These calculated values have been blurred a little, so none is exact

Q: What does approximate HSE06 give for Sn substituting for Hf in the first coordination shell of Lu at a site normally held by Hf in monoclinic HfO2 (P21/c)?
A: The distance of the -1/-3 level below the conduction band is 0.57 eV.

Q: What does approximate HSE06 give for an Ag_Si substitution in silicon?
A: The ε(+1/0) measured down from the conduction band edge is 1.14 eV.

Q: What does approximate HSE06 give for Ta on Hf's site next to Y on Zr's site in HfZrO4 (Pc) (an ordered alloy)?
A: The distance of the 0/-1 level below the conduction band is 0.55 eV.